Within ML-r2SCAN, Sr<sub>2</sub>TbDyPdPtAu<sub>2</sub> (P-43m, cubic) (remark: 4f levels left out) is found to have an estimated bandgap of 0.00 eV.

MgBr<sub>2</sub> (2L) was studied in ML-r2SCAN+rVV10 (remark: this method failed a lab check), where its interfacial work of separation equals 0.175 J/m^2.

A Li self-interstitial in Li<sub>2</sub>GeSe<sub>3</sub> (Cc, monoclinic) was studied in ML-r2SCAN with HSE06 band edges (remark: further charges may be stable), where its trap level E<sub>t</sub> − E<sub>v</sub> (+/0) equals 2.21 eV.

Within ML-r2SCAN, the copper–rhodium anti-site defect pair in VRh<sub>6</sub>Cu (P4/mmm, tetragonal) (charge: 0) is found to have a close anti-site pair energy of -0.09 eV.

a-SiO<sub>2</sub>/a-HfO<sub>2</sub> (oxide layer: 50% P + 50% W) was studied in ML-r2SCAN (remark: a learned potential made the glass; this method failed a lab check; the HfO2 is largely crystalline), where its ΔV<sub>th</sub> equals -0.353 V.

the V<sub>3</sub>Cr/ZrO<sub>2</sub> interface, with 7 interfacial O atoms per nm² was studied in ML-r2SCAN (remark: a learned potential made the glass), where its unrelaxed W<sub>ad</sub> equals 3.35 J/m^2.

Within an ML model of the study of adsorption in HSE06+D4 (starting from r2SCAN's structures), the Ca<sub>3</sub>SnI<sub>2</sub> (20-1) surface (C2/m, monoclinic) is found to have a H* adsorption energy ΔE<sub>ads</sub> (hybrid DFT, HSE06+D4) of 0.05 eV.

Within ML-r2SCAN with HSE06's shift, amorphous Ge26Te67S7 (remark: a learned potential made the glass; this method failed a lab check) is found to have an estimated E<sub>g</sub> (Tauc) of 0.61 eV.

Within ML-r2SCAN, Ti<sub>6</sub>Fe<sub>2</sub>Ge (Immm, orthorhombic) is found to have an estimated bandgap of 0.00 eV.

Mg<sub>6</sub>NpO<sub>8</sub> (Fm-3m, cubic) was studied in ML-HSE06, where its estimated bandgap equals 3.41 eV.

Within ML-r2SCAN with HSE06 band edges, a Cl dopant on an O site in TaCO<sub>4</sub> (C2/m, monoclinic) (at the chemical potential limit most favorable to the defect) (remark: further charges may be stable) is found to have a formation energy (E<sub>F</sub> = E<sub>g</sub>/2) of 1.26 eV.

Within ML-HSE06, a S self-interstitial in triclinic K2NaAlGeS5 (P1, no. 1) (remark: further charges may be stable) is found to have a trap level E<sub>t</sub> − E<sub>v</sub> (+/0) of 0.63 eV.

U<sub>2</sub>Pt<sub>2</sub>Sn (P4<sub>2</sub>/mnm, tetragonal) was studied in ML-r2SCAN, where its Drude plasma frequency equals 1.82 eV.

Zn16ZrTi7O32 (C2/m) was studied in ML-r2SCAN, where its static relative permittivity equals 38.3.

Ga2ReCoAl2 (C2/m) was studied in ML-r2SCAN, where its formation energy equals -0.24 eV atom⁻¹.

Within ML-r2SCAN, BaGaPSF2 (Pnma) (at 300 K) is found to have an isotope-pure lattice thermal conductivity (LTC) of 2.29 W m-1 K-1.

Pb<sub>2</sub>CdI<sub>6</sub> (P-31m, trigonal) was studied in ML-r2SCAN+rVV10, where its hole effective mass equals 1.21 mₑ.

Within ML-r2SCAN, Y<sub>10</sub>Al<sub>7</sub>CuSe<sub>26</sub> (R3c, rhombohedral) is found to have a hole effective mass of 3.7 mₑ.

a LaRh<sub>2</sub> contact on ZnSe(110) was studied in ML-r2SCAN, where its specific interfacial energy equals -0.50 J/m^2.

Within ML-r2SCAN+rVV10, amorphous La51Y35Al14 oxynitride with 75% N (remark: a learned potential made the glass) is found to have a Young's modulus E of 79 GPa.

non-crystalline Sn<sub>17.7</sub>In<sub>8.3</sub>Si<sub>8.7</sub>O<sub>65.3</sub> was studied in ML-r2SCAN+rVV10 (remark: a learned potential made the glass), where its formation energy E<sub>f</sub> equals -2.04 eV atom⁻¹.

Within ML-r2SCAN with HSE06 band edges, a Sb self-interstitial in KSbP<sub>2</sub>S<sub>6</sub> (P2<sub>1</sub>, monoclinic) (at the chemical potential limit most favorable to the defect) (remark: further charges may be stable) is found to have a formation energy (E<sub>F</sub> = E<sub>g</sub>/2) of 1.77 eV.

Within ML-HSE06 + spin-orbit coupling, Cd<sub>0.4375</sub>Zn<sub>0.5625</sub>Se/Mg<sub>0.6875</sub>Cd<sub>0.3125</sub>S, coherently strained to (110)-oriented In<sub>0.0625</sub>Ga<sub>0.9375</sub>As (remark: this method failed a lab check) is found to have a valence-band offset (Zn<sub>0.5625</sub>Cd<sub>0.4375</sub>Se minus Cd<sub>0.3125</sub>Mg<sub>0.6875</sub>S) of 1.30 eV.

Within ML-r2SCAN+rVV10, the (10-1) surface of CsCd4BiP4 (P2/m) is found to have an IP of 3.82 eV.